Estimated by a model fitted to DFT

{"formula": "F-43m CdSe(110) on R-3m RbLuSe2(0001)", "xc": "ML-r²SCAN+rVV10", "work of separation [J/m²]": 0.26}
{"formula": "cubic lanthanum dihydride (111)/cubic aluminum arsenide (111)B", "xc": "ML-r²SCAN+rVV10", "remark": "this method failed a lab check: work of separation", "work of separation [J/m²]": 1.96}
{"formula": "orthorhombic Pd7Se4 (110)/tetragonal tungsten disilicide (101)", "xc": "ML-r²SCAN+rVV10", "work of separation [J/m²]": 2.53}
{"formula": "Pm-3n Nb3Sn(111) on Fm-3m Pb(111)", "xc": "ML-r²SCAN+rVV10", "work of separation [J/m²]": 2.16}
{"formula": "tetragonal zirconium silicon selenide (001)/cubic zirconium dodecaboride (110)", "xc": "ML-r²SCAN+rVV10", "work of separation [J/m²]": 1.09}
{"formula": "hexagonal zirconium diboride (10-11)/cubic Ba3SnO (110)", "xc": "ML-r²SCAN+rVV10", "work of separation [J/m²]": 1.14}
{"formula": "Im-3m Nb(110) on Fddd BaAu2P4(111)", "xc": "ML-r²SCAN+rVV10", "remark": "this method failed a lab check: work of separation", "work of separation [J/m²]": 2.5}
{"formula": "monazite-structured lanthanum phosphate (001)/silver (111) interface", "xc": "ML-r²SCAN+rVV10", "remark": "this method failed a lab check: a work of adhesion's change between two substrates", "work of separation [J/m²]": 0.59}
{"formula": "I41/amd Zr9S2(001) on P2/c ScNbO4(010)", "xc": "ML-r²SCAN+rVV10", "remark": "this method failed a lab check: work of separation", "work of separation [J/m²]": 2.32}
{"formula": "tetragonal hafnium dihydride (112)/tetragonal Zr3GeO8 (001)", "xc": "ML-r²SCAN+rVV10", "remark": "this method failed a lab check: work of separation", "work of separation [J/m²]": 2.21}
{"formula": "hexagonal titanium silicon carbide (0001)/orthorhombic yttrium monosilicide (001)", "xc": "ML-r²SCAN+rVV10", "work of separation [J/m²]": 2.75}
{"formula": "fluorite-structured barium fluoride (111)/copper (001) interface", "xc": "ML-r²SCAN+rVV10", "remark": "this method failed a lab check: a work of adhesion's change between two substrates", "work of separation [J/m²]": 0.52}
{"formula": "hexagonal chromium antimonide (0001)/silicon carbide (110) [F-43m]", "xc": "ML-r²SCAN+rVV10", "remark": "this method failed a lab check: work of separation", "work of separation [J/m²]": 2.48}
{"formula": "Fm-3m NiSi2(111) on P63/mcm Sc5Ge3(0001)", "xc": "ML-r²SCAN+rVV10", "work of separation [J/m²]": 2.53}
{"formula": "cubic PrPt2 (100)/cubic scandium monoselenide (100)", "xc": "ML-r²SCAN+rVV10", "work of separation [J/m²]": 2}
{"formula": "cubic niobium carbide (100)/cubic TbHg (111)", "xc": "ML-r²SCAN+rVV10", "work of separation [J/m²]": 2.22}